Estimates, from a fitted model

# ML-estimated lattice constant a [nm]; ML-estimated formation enthalpy [eV/atom]; ML-estimated thermal conductivity [W m⁻¹ K⁻¹]; ML-estimated Debye temperature θ_D [K]
CrAlCl6 (space group R-3) 0.684, -1.61, 1.5, 262
Mg3BCl3O3F3 (space group P63/m) 0.700, -2.64, 2.7, 363
La0.3Ca0.7B6 (space group Pm-3m) 0.6016, -0.45, 27, 872
PtMnSe2 (space group P-3m1) 0.3829, -0.57, 2.6, 199
Sr(HS)2 (space group P-3m1) 0.4784, -1.11, 4.3, 237
CaAl2Ag2 (space group I4/mmm) 0.4448, -0.27, 61, 279
As1.9V0.1PdO6 (space group P-31m) 0.4903, -1.27, 11, 502
V2Rb3LuO8 (space group P-3) 0.5934, -2.72, 1.8, 291
TmBr6 (space group Pm-3m) 0.916, -1.20, 1.1, 114
Pr0.96La0.04Co1.78As2 (space group I4/mmm) 0.4013, -0.80, 10, 308
Ge2Cr2Te4Se (space group R-3m) 0.5405, -0.33, 1.1, 215
DyNi3Fe4O12 (space group Im-3) 0.755, -1.80, 5.7, 554
Bi1.5Pb0.5Pd (space group I4/mmm) 0.5125, -0.23, 18, 156
ZnNa6Se3S (space group P63mc) 0.895, -1.21, 1.5, 268
LaNiP (space group P63/mmc) 0.4051, -1.25, 8, 316
Er12Cr1.07Bi3.93 (space group I4/mmm) 0.887, -0.56, 1.0, 190